Machine-learning estimates, not calculations

Compound; Method; Remark; Work of separation W_sep [J/m2]
cubic CoSi(111) on a hexagonal Tm(0001) substrate; estimated r²SCAN+rVV10; -; 4.4
tetragonal MgF₂(101) on an orthorhombic GeS(100) substrate; estimated r²SCAN+rVV10; -; 0.3
413 MAX phase AlTi₄N₃(0001) on an A15 Nb₃Au(110) substrate; estimated r²SCAN+rVV10; -; 4.5
cubic TlBr(110) on a rhombohedral CuAlO₂(011̄2) substrate; estimated r²SCAN+rVV10; -; 0.5
P63/mmc MnSb(10-11) on Fm-3m Ni(100); estimated r²SCAN+rVV10; -; 3.2
cubic PdCu₃(100) on a cubic ZrO₂(111) substrate; estimated r²SCAN+rVV10; this method failed a lab check: work of separation; 1.1
B2 TbMg(110) on a cubic LuRh₂(110) substrate; estimated r²SCAN+rVV10; -; 3.4
Pm-3n W(100) on Pm-3n Mo3Ge(111); estimated r²SCAN+rVV10; -; 5.5
CuAu(101) on KTaO3(110) (cubic perovskite structure); estimated r²SCAN+rVV10; this method failed a lab check: a work of adhesion's change between two substrates; 0.7
Pm-3m HoHg(110) on P-3m1 Ag2F(10-10); estimated r²SCAN+rVV10; -; 3.1
Fm-3m Cu(110) on P-3m1 TiSe2(0001); estimated r²SCAN+rVV10; -; 1.4
tetragonal TiH₂(112) on a trigonal SrSb₂O₆(112̄0) substrate; estimated r²SCAN+rVV10; this method failed a lab check: work of separation; 3
Im-3m Fe(110) on P63/m Ba4Ta2O9(0001); estimated r²SCAN+rVV10; this method failed a lab check: work of separation; 0.5
cubic LaN(100) on a cubic ScNiBi(110) substrate; estimated r²SCAN+rVV10; -; 1.2
tetragonal SrGa₄(103) on a tetragonal RbN₃(112) substrate; estimated r²SCAN+rVV10; this method failed a lab check: work of separation; 0.4
Fd-3m Pd13Te3(100) on Fm-3m TiC(100); estimated r²SCAN+rVV10; -; 2.3
Pm-3m SmRh(111) on Fd-3m LiGa(111); estimated r²SCAN+rVV10; -; 2.1
sulvanite-type Cu₃VSe₄(100) on a tetragonal Cu₂CdSnS₄(001) substrate; estimated r²SCAN+rVV10; -; 0.9
hexagonal Tm(101̄0) on a tetragonal Zr₃GeO₈(001) substrate; estimated r²SCAN+rVV10; this method failed a lab check: work of separation; 3.6
tetragonal Ti₂N(110) on a cubic V₃Sb(110) substrate; estimated r²SCAN+rVV10; -; 4.7
rhombohedral La₄Ti₃O₁₂(101̄4) on a tetragonal BaO₂(001) substrate; estimated r²SCAN+rVV10; -; 0.7
fcc Rh(111) on a monoclinic Ni₃Sn₄(100) substrate; estimated r²SCAN+rVV10; -; 3.5
rutile IrO₂(100) on a rhombohedral NaLuS₂(101̄4) substrate; estimated r²SCAN+rVV10; this method failed a lab check: work of separation; 0.9
L12 NbRh₃(111) on a body-centered tetragonal In(110) substrate; estimated r²SCAN+rVV10; -; 3
chalcopyrite CuBS₂(110) on a cubic BaS(100) substrate; estimated r²SCAN+rVV10; -; 0.5
tetragonal CrO₂(100) on a tetragonal Cu₂CdSiTe₄(001) substrate; estimated r²SCAN+rVV10; this method failed a lab check: work of separation; 0.9
monoclinic HfZrO₄(102) [ferroelectric hafnia (210)] on a monoclinic ScTaO₄(110) substrate; estimated r²SCAN+rVV10; -; 1.3
rhombohedral Bi₄Te₃(101̄4) on a zinc-blende AlSb(111)A substrate; estimated r²SCAN+rVV10; -; 1.1
rhombohedral Al₂O₃(0001) on a trigonal PtS₂(0001) substrate; estimated r²SCAN+rVV10; -; 0.5
P63/mmc AuSn(0001) on R-3m Y2C(0001); estimated r²SCAN+rVV10; -; 3.2
L12 HfIr₃(110) on a trigonal Si₃N₄(101̄0) substrate; estimated r²SCAN+rVV10; this method failed a lab check: work of separation; 3.4
Al(001)–W₅Si₃(101) interface; estimated r²SCAN+rVV10; this method has passed no lab check, and failed one on pairs that react; 3.2